{"formula": "Sr6Cu5Sn", "sg": "Immm", "xc": "ML-r²SCAN", "reflectance (dip in reflectance) [%]": 40}
{"formula": "CaHf3S6", "sg": "P2/m", "xc": "ML-r²SCAN+rVV10", "reflectance (dip in reflectance) [%]": 7}
{"formula": "RuAu3Ga4", "sg": "I4/mmm", "xc": "ML-r²SCAN", "reflectance (dip in reflectance) [%]": 55}
{"formula": "Ba2AuZn", "sg": "Amm2", "xc": "ML-r²SCAN", "reflectance (dip in reflectance) [%]": 33}
{"formula": "Pr8CoSi8Ru7", "sg": "Cmce", "xc": "ML-r²SCAN", "reflectance (dip in reflectance) [%]": 43}
{"formula": "Y3Cu2Si4", "sg": "C2/m", "xc": "ML-r²SCAN", "reflectance (dip in reflectance) [%]": 40}
{"formula": "LiTaIr3", "sg": "R-3m", "xc": "ML-r²SCAN", "reflectance (dip in reflectance) [%]": 51}
{"formula": "PbYAg2", "sg": "P4/mmm", "xc": "ML-r²SCAN", "reflectance (dip in reflectance) [%]": 50}